Crystal  Theory  Remark  Work of separation W_sep without relaxation [J/m2]
HfW on an a-Al2O3 substrate  ML-DFT (r2SCAN)  a learned potential made the glass  3.6
AlTa on amorphous HfO2  ML-DFT (r2SCAN)  a learned potential made the glass  2.2
largely disordered Al3Ir on an a-HfO2 substrate, with 4.5 interfacial O atoms per nm²  ML-DFT (r2SCAN)  a learned potential made the glass  3.5
CdW on an a-HfO2 substrate  ML-DFT (r2SCAN)  a learned potential made the glass  0.8
largely disordered Zr3Cu on an a-Al2O3 substrate  ML-DFT (r2SCAN)  a learned potential made the glass  3.9
crystalline ZrN on an a-SiO2 substrate  ML-DFT (r2SCAN)  a learned potential made the glass  1.4
crystalline MoZnN2 on an a-HfO2 substrate, with 4.5 interfacial O atoms per nm²  ML-DFT (r2SCAN)  a learned potential made the glass  3.9
crystalline Mo3HfN4 on an a-Al2O3 substrate  ML-DFT (r2SCAN)  a learned potential made the glass  1.7
Fe3Os on an a-Al2O3 substrate, with 7 interfacial O atoms per nm²  ML-DFT (r2SCAN)  a learned potential made the glass  1.8
Os3Ti on an a-HfO2 substrate, with 4.5 interfacial O atoms per nm²  ML-DFT (r2SCAN)  a learned potential made the glass  3.3
SrCd on an a-Al2O3 substrate  ML-DFT (r2SCAN)  a learned potential made the glass  2.1
crystalline PtZrC2 on an a-ZrO2 substrate, with 2 interfacial O atoms per nm²  ML-DFT (r2SCAN)  a learned potential made the glass  3.7
TcZr on an a-Al2O3 substrate, with 2 interfacial O atoms per nm²  ML-DFT (r2SCAN)  a learned potential made the glass  3.1
SbTi on amorphous HfO2  ML-DFT (r2SCAN)  a learned potential made the glass  1.4
crystalline ReZr on an a-ZrO2 substrate  ML-DFT (r2SCAN)  a learned potential made the glass  4.5
crystalline Mo3Pd on an a-ZrO2 substrate  ML-DFT (r2SCAN)  a learned potential made the glass  2.7
CuOs on an a-ZrO2 substrate, with 7 interfacial O atoms per nm²  ML-DFT (r2SCAN)  a learned potential made the glass  2.5
crystalline RuTi on amorphous ZrO2 with 2 O/nm² between them  ML-DFT (r2SCAN)  a learned potential made the glass  4.1
BiY on amorphous HfO2  ML-DFT (r2SCAN)  a learned potential made the glass  2.0
BeGa on amorphous ZrO2  ML-DFT (r2SCAN)  a learned potential made the glass  2.2
LaCr on an a-Al2O3 substrate  ML-DFT (r2SCAN)  a learned potential made the glass  2.8
Zr3Hf on an a-ZrO2 substrate  ML-DFT (r2SCAN)  a learned potential made the glass  4.2
Si3Au on an a-ZrO2 substrate  ML-DFT (r2SCAN)  a learned potential made the glass  2.1
HfRe3 on an a-HfO2 substrate, with 7 interfacial O atoms per nm²  ML-DFT (r2SCAN)  a learned potential made the glass  3.6